Surrogate-model predictions for known or invented materials (not simulated directly)

ML-r2SCAN+rVV10 with HSE06 band edges run on orthorhombic Hf3AlN (010)/cubic ScF3 (110) interface (remark: this method failed a lab check) finished: hole barrier = 7.0 eV
ML-r2SCAN+rVV10 with HSE06 band edges run on tetragonal TaP (001)/orthorhombic Sr2PdO3 (001) interface (remark: this method failed a lab check) finished: hole barrier = 1.5 eV
ML-r2SCAN+rVV10 with HSE06 band edges run on delafossite PtCoO2 (0001)/rhombohedral Bi2Te3 (0001) interface (remark: this method failed a lab check) finished: hole barrier = 0.9 eV
ML-r2SCAN+rVV10 with HSE06 band edges run on cubic Fe (111)/orthorhombic AlGaN2 (010) [wurtzite (10-10)] interface (remark: this method failed a lab check) finished: hole barrier = 2.5 eV
ML-r2SCAN+rVV10 with HSE06 band edges run on B27-TiB (101)/cubic Ag3PO4 (110) interface (remark: this method failed a lab check) finished: hole barrier = 1.7 eV
ML-r2SCAN+rVV10 with HSE06 band edges run on cubic Co2MnSi (110)/tetragonal LaCuOSe (100) interface (remark: this method failed a lab check) finished: hole barrier = 1.0 eV
ML-r2SCAN+rVV10 with HSE06 band edges run on I4/mmm MoSi2(001) on I-42d AgAlSe2(101) (remark: this method failed a lab check) finished: hole barrier = 1.4 eV
ML-r2SCAN+rVV10 with HSE06 band edges run on P63/mmc MnBi(10-10) on I4/mmm Ba2ZrO4(001) (remark: this method failed a lab check) finished: hole barrier = 2.5 eV
ML-r2SCAN+rVV10 with HSE06 band edges run on cubic LaPd3 (110)/cubic CsPbF3 (110) interface (remark: this method failed a lab check) finished: hole barrier = 1.7 eV
ML-r2SCAN+rVV10 with HSE06 band edges run on rhombohedral Ni3Se2 (10-11)/cubic AgSbF6 (100) interface, lattice match 2 (remark: this method failed a lab check) finished: hole barrier = 2.5 eV
ML-r2SCAN+rVV10 with HSE06 band edges run on Pnma Nb2C(100) on P4/nmm LaCuOSe(101) (remark: this method failed a lab check) finished: hole barrier = 1.5 eV
ML-r2SCAN+rVV10 with HSE06 band edges run on hexagonal Hf (0001)/cubic ZnS (110) interface (remark: this method failed a lab check) finished: hole barrier = 2.7 eV
ML-r2SCAN+rVV10 with HSE06 band edges run on cubic SrHg (110)/tetragonal BaO2 (001) interface (remark: this method failed a lab check) finished: hole barrier = 3.0 eV
ML-r2SCAN+rVV10 with HSE06 band edges run on pyrochlore Bi2Ir2O7 (100)/monoclinic ZnAs2 (100) interface (remark: this method failed a lab check) finished: hole barrier = 0.3 eV
ML-r2SCAN+rVV10 with HSE06 band edges run on L10 MnPt (101)/monoclinic Cu2SiS3 (010) interface (remark: this method failed a lab check) finished: hole barrier = 1.0 eV
ML-r2SCAN+rVV10 with HSE06 band edges run on rutile IrO2 (100)/rhombohedral GeSb2Te4 (0001) interface (remark: this method failed a lab check) finished: hole barrier = 0.0 eV
ML-r2SCAN+rVV10 with HSE06 band edges run on perovskite Ti3AlN (100)/tetragonal BaHI (001) interface (remark: this method failed a lab check) finished: hole barrier = 2.7 eV
ML-r2SCAN+rVV10 with HSE06 band edges run on FeB-type ZrGe (110)/cubic NaCl (100) interface (remark: this method failed a lab check) finished: hole barrier = 4.8 eV
ML-r2SCAN+rVV10 with HSE06 band edges run on orthorhombic CaAg (001)/defect chalcopyrite ZnAl2Te4 (100) interface (remark: this method failed a lab check) finished: hole barrier = 1.2 eV
ML-r2SCAN+rVV10 with HSE06 band edges run on cubic NbC (100)/monoclinic GaTe (20-1) interface (remark: this method failed a lab check) finished: hole barrier = 1.2 eV
ML-r2SCAN+rVV10 with HSE06 band edges run on P4/mmm FePt(101) on P63mc PbI2(0001) (remark: this method failed a lab check) finished: hole barrier = 2.3 eV
ML-r2SCAN+rVV10 with HSE06 band edges run on P63/mmc TaS2(0001) on Pa-3 PtP2(100), fit 3 (remark: this method failed a lab check) finished: hole barrier = 0.9 eV
ML-r2SCAN+rVV10 with HSE06 band edges run on P63/mmc Ti2AlC(0001) on P-421m BaS3(100) (remark: this method failed a lab check) finished: hole barrier = 1.3 eV
ML-r2SCAN+rVV10 with HSE06 band edges run on Pm-3m NdZn(110) on F-43m ScPtSb(110) (remark: this method failed a lab check; 4f levels left out) finished: hole barrier = -0.1 eV